1. amorphous P54O34H12 at 2.348 g/cm³: ML-r2SCAN+rVV10 (remark: a learned potential made the glass) formation energy per atom -0.8 eV atom⁻¹